Estimates for ideal, clean interfaces

surrogate r2SCAN+rVV10 gives a film of Ru₅Si₃(010) [Pbam] on Gd₂BiO₂(103) [I4/mmm] a work of separation of 2.13 J/m². surrogate r2SCAN+rVV10 gives a film of LiZn(111) [Fd3̄m] on MoSe₂(0001) [P6₃/mmc] (remark: this method failed a lab check: work of separation) a work of separation of 0.69 J/m². surrogate r2SCAN+rVV10 gives a film of PrB₆(111) [Pm3̄m] on PbClF(001) [P4/nmm] (remark: this method failed a lab check: work of separation) a work of separation of 0.37 J/m². surrogate r2SCAN+rVV10 gives a film of ZrAl₃(001) [I4/mmm] on TiRu(110) [Pm3̄m] a work of separation of 3.96 J/m². surrogate r2SCAN+rVV10 gives a film of LaBr₃(101̄0) [P6₃/m] on MoTe₂(0001) [P6₃/mmc] a work of separation of 0.2 J/m². surrogate r2SCAN+rVV10 predicts that a film of Ca₃Ti₂O₇(100) [Cmc2₁] on BaWO₄(112) [I4₁/a] has a work of separation of 0.95 J/m². surrogate r2SCAN+rVV10 predicts that Cmcm BaPd(010) on Pa-3 MgSe2(110) (remark: this method failed a lab check: work of separation) has a work of separation of 2.2 J/m². surrogate r2SCAN+rVV10 predicts that a film of P₂O₅(100) [Pnma] on Ba₂ZnAs₂(010) [Ibam] has a work of separation of 0.43 J/m². surrogate r2SCAN+rVV10 predicts that a film of Ru(101̄1) [P6₃/mmc] on Hf₃Si₂(110) [P4/mbm] has a work of separation of 5.97 J/m². surrogate r2SCAN+rVV10 predicts that a film of W₅Si₃(101) [I4/mcm] on FeP₂(001) [Pnnm] (remark: this method failed a lab check: work of separation) has a work of separation of 4.21 J/m². surrogate r2SCAN+rVV10 gives a film of Ti₃Al(202̄1) [P6₃/mmc] on NbAs₂(101̄) [C2/m] a work of separation of 3.49 J/m². surrogate r2SCAN+rVV10 gives Fm-3m DyH2(110) on P42/mnm MgH2(110) (remark: this method failed a lab check: work of separation) a work of separation of 0.97 J/m². surrogate r2SCAN+rVV10 gives a film of Mo₃Si(100) [Pm3̄n] on ZrO₂(100) [Pca2₁] (remark: this method failed a lab check: work of separation) a work of separation of 2.09 J/m². surrogate r2SCAN+rVV10 gives a film of LiAlGe(110) [F4̄3m] on Ca₃WO₆(001) [P2₁/c] a work of separation of 1.23 J/m². surrogate r2SCAN+rVV10 predicts that Pbcn V2C(010) on P-31c Ti6O(0001) has a work of separation of 5.06 J/m². surrogate r2SCAN+rVV10 gives a film of Zr₅Si₃(101̄0) [P6₃/mcm] on ThO₂(110) [Fm3̄m] (remark: this method failed a lab check: work of separation) a work of separation of 1.89 J/m².